compound & space group & functional & remark & result \\
\hline
amorphous Sb67Ga22Hf11 oxide & - & ML-r²SCAN+rVV10 & a learned potential made the glass & density 6.14 g/cm³ \\
Cu6 Ni1 Pd1 & P4/mmm & ML-r²SCAN & - & estimated band gap 0.00 eV \\